# Properties predicted by machine learning for materials that may not exist (not simulated directly)

With ML-HSE06, we obtain for the (10-1) surface of Ca2InNbO6 (P21/c) (from the bulk band edges) an ionization energy of 7.6 eV.
Calculations on BaGa2GeS6(010) surface (C2/c, #15) (from the bulk band edges) with ML-r²SCAN+rVV10 yield an ionization energy of 6.2 eV.
Calculations on Ta2Be3Se8(210) surface (C2, #5) (from the bulk band edges) with ML-HSE06 yield an ionization energy of 6.1 eV.
Calculations on the (11-20) surface of Cs2NaCoF6 (R-3m) (from the bulk band edges) with ML-r²SCAN+U yield an ionization energy of 7.2 eV.
With ML-r²SCAN, we obtain for Si6At4Ru3Pb2(22-1) surface (C2/c, #15) (from the bulk band edges) an ionization energy of 4.7 eV.
With ML-HSE06, we obtain for BaPdTeO6(11-20) surface (P312, #149) (from the bulk band edges) an ionization energy of 7.9 eV.
Calculations on CaYVO5(001) surface (Pbca, #61) (from the bulk band edges) with ML-HSE06 yield an ionization energy of 7.1 eV.
With ML-r²SCAN, we obtain for CaYCuS3(010) surface (Cmcm, #63) (from the bulk band edges) an ionization energy of 3.4 eV.
Calculations on the (101) surface of ScAlTiO5 (Pnma) (from the bulk band edges) with ML-r²SCAN yield an ionization energy of 7.0 eV.
With ML-r²SCAN, we obtain for the (111) surface of Cu2ZnGeO4 (P2/m) (from the bulk band edges) an ionization energy of 5.0 eV.
Calculations on FeHfI6(10-12) surface (P-31c, #163) (from the bulk band edges) with ML-HSE06 yield an ionization energy of 6.6 eV.
Calculations on Sc2(HAsO3)3(10-11) surface (P6_3/m, #176) (from the bulk band edges) with ML-r²SCAN yield an ionization energy of 7.1 eV.
With ML-HSE06, we obtain for Ra2GeO4(001) surface (Pnma, #62) (from the bulk band edges) an ionization energy of 5.2 eV.
With ML-HSE06, we obtain for Dy9S8F11(20-21) surface (P6_3/mmc, #194) (from the bulk band edges) (remark: 4f levels left out) an ionization energy of 6.1 eV.
Calculations on CdZnS2(101) surface (I-42d, #122) (from the bulk band edges) with ML-HSE06 yield an ionization energy of 6.8 eV.
Calculations on the (0001) surface of Mo2AsPO9 (P3) (from the bulk band edges) with ML-r²SCAN yield an ionization energy of 7.6 eV.